Q: What does ML-r2SCAN+rVV10 give for ZrSiS(001) covered by Hf<sub>3</sub>Te<sub>2</sub>(001) (remark: this method failed a lab check)?
A: The work of separation is 0.40 J m-2.

Q: What does ML-r2SCAN+rVV10 give for LiCl(100) covered by TiSi(210) (remark: this method failed a lab check)?
A: The work of separation is 0.40 J m-2.

Q: What does ML-r2SCAN+rVV10 give for ZrSi<sub>2</sub>(010) covered by V<sub>3</sub>S(110) (remark: this method failed a lab check)?
A: The work of separation is 3.73 J m-2.

Task: estimate the ML-r2SCAN+rVV10 result for MgSe(100) covered by BAs(111)B (remark: this method failed a lab check).
Answer: work of separation 0.80 J m-2

Task: estimate the ML-r2SCAN+rVV10 result for ZnSiN<sub>2</sub>(100) covered by WP<sub>2</sub>(010) (remark: this method failed a lab check).
Answer: work of separation 1.56 J m-2

Task: estimate the ML-r2SCAN+rVV10 result for Si<sub>2</sub>N<sub>2</sub>O(010) covered by Sr<sub>4</sub>P<sub>2</sub>O(001) (remark: this method failed a lab check).
Answer: work of separation 1.96 J m-2

Task: estimate the ML-r2SCAN+rVV10 result for BaSnO<sub>3</sub>(110) covered by BaHfN<sub>2</sub>(001) (remark: this method failed a lab check).
Answer: work of separation 0.87 J m-2

Q: What does ML-r2SCAN+rVV10 give for CuGaSe<sub>2</sub>(110) covered by GaSb(110) (remark: this method failed a lab check)?
A: The work of separation is 0.57 J m-2.